ML estimates for real and hypothetical materials:

| crystal | space group | case | functional | remark | result |
|---|---|---|---|---|---|
| gallium(III) oxide | Pbcn | hydrogen interstitial | ML-HSE06 | further charges may be stable | (+/0) charge transition level above the VBM 4.4 eV |
| CeNb2O5(041) surface | Pbam | - | ML-r2SCAN | - | work function φ 3.3 eV |
| Ba2VBr6 | P21/c | - | ML-r2SCAN+rVV10 | - | CBM effective mass 10 m_0 |
| Sc2MnNbGa3Fe2 | I-4m2 | - | ML-r2SCAN | - | predicted electronic band gap 0.0 eV |
| magnesium germanium nitride | Pna2_1 | nitrogen-on-germanium antisite defect | ML-HSE06 | further charges may be stable | (0/-) charge transition level above the VBM 3.0 eV |
| La solute in W at 900 K | - | - | ML-r2SCAN | - | free energy change per solute atom on segregation from the bulk to grain boundaries -2.7 eV |
| amorphous Si55La40Ti5 oxide | - | - | ML-HSE06 | a learned potential made the glass | predicted band gap (tail states included) 5.3 eV |
| Ca2MgN2(101) surface | Ibam | from the bulk band edges | ML-r2SCAN | - | valence band maximum below the vacuum level 2.7 eV |